ML-r2SCAN predicts that Ba2AgBiO4 (P4/mbm) has a Young's modulus of 76 GPa.